Crystal & Symmetry & System & Functional & Remark & Result \\
\hline
VAu2 on top of CdSe(000-1) & - & - & ML-r²SCAN & - & interface energy E_int 0.58 J m⁻² \\
Na5Re5Si5S12O18 & P2_1, monoclinic & - & ML-HSE06 & - & estimated energy gap 2.60 eV \\
Bi2Te3 & R-3m, rhombohedral & - & ML-r²SCAN+rVV10 & - & orientation-averaged linear expansion coefficient α(300 K) 13.3 ×10⁻⁶ K⁻¹ \\
Ta2GaB & P6_3/mmc, hexagonal & (10-10) surface & ML-r²SCAN & - & surface energy σ 2.40 J m⁻² \\
GaAs & P63mc & (10-10) surface, from the bulk band edges & ML-HSE06 & - & ionization potential (IP) 5.18 eV \\
As2Te4O13 & P2_1/c, monoclinic & - & ML-r²SCAN+rVV10 & - & shear modulus G 29.4 GPa \\
SnSe4 & P-4, tetragonal & - & ML-HSE06 & - & estimated energy gap 1.46 eV \\
a-Si–S (56 at.% Si and 44 at.% S) & - & - & ML-r²SCAN with HSE06's shift & a learned potential made the glass; this method failed a lab check & estimated Tauc band gap 2.01 eV \\
Zr3CSbN & P-3m1 & - & ML-r²SCAN & - & bulk modulus B_0 169 GPa \\
Ta2Ru3Pd & P6_3/mmc, hexagonal & (10-13) surface & an ML model of the study of adsorption in HSE06 (starting from r²SCAN's structures) & - & E_ads(H) from HSE06 -0.96 eV \\
BeS & F-43m & F on S's site, in the growth that favours it most & ML-r²SCAN with HSE06 band edges & further charges may be stable & defect formation energy with E_F halfway between the VBM and CBM 1.48 eV \\
SrYZn6In3Ag3 & C2/m, monoclinic & - & ML-r²SCAN & - & intraband plasma frequency 4.58 eV \\